These calculated values have been blurred a little, so none is exact

m-hafnium(IV) oxide, C_O-F_O pair | approximate HSE06 (remark: at or just beyond a band edge in HSE06) | (1-/2-) thermodynamic transition level above the valence band edge 6.31 eV
ordered Hf0.5Zr0.5O2 (Pc, monoclinic), Mg_Hf-Ta_Hf pair, ordered alloy | approximate HSE06 | (1-/2-) thermodynamic transition level above the valence band edge 4.75 eV
cubic gallium monoarsenide, Te_As-V_Ga pair | approximate HSE06 | (1-/2-) thermodynamic transition level above the valence band edge 0.3 eV
beta-Ga2O3 (C2/m), Li on Ga's site next to Sn on Ga's site | approximate HSE06 | (2+/1+) thermodynamic transition level above the valence band edge 0.58 eV
hexagonal gallium mononitride, Ca_Ga-Mn_Ga pair | approximate HSE06 | (1-/2-) thermodynamic transition level above the valence band edge 2.35 eV
wurtzite aluminium nitride, Ga_Al-N_i pair | approximate HSE06 | (1+/0) thermodynamic transition level above the valence band edge 2.07 eV
diamond (carbon), Ge_C-P_C pair | approximate HSE06 | (1+/0) thermodynamic transition level above the valence band edge 4.86 eV
sinoite (disilicon dinitride oxide), V_N-H_i pair | approximate HSE06 (remark: v_N–H_i(0) can rearrange into a lower defect; v_N–H_i can rearrange into a lower defect) | (0/2-) thermodynamic transition level above the valence band edge 4.61 eV
alpha-aluminum(III) oxide (R-3c, rhombohedral), Ca_Al-Ca_Al pair | approximate HSE06 (remark: the host may rearrange around Ca_Al–Ca_Al(+2); the host may rearrange around Ca_Al–Ca_Al(+1)) | (2+/1+) thermodynamic transition level above the valence band edge 0.19 eV
monoclinic zirconium(IV) oxide, Ca_Zr-Ti_Zr pair | approximate HSE06 | (2-/3-) thermodynamic transition level above the valence band edge 3.85 eV
α-quartz silicon(IV) oxide, Ga_Si defect | approximate HSE06 | (1+/0) thermodynamic transition level above the valence band edge 0.52 eV
4H-carborundum, pair made of antisite Si on the C sublattice and a vanadium-on-Si substitution | approximate HSE06 | (1+/0) thermodynamic transition level above the valence band edge 1.74 eV
wurtzite zinc monoxide, Na_Zn-S_O pair | approximate HSE06 | (3+/1+) thermodynamic transition level above the valence band edge 1.26 eV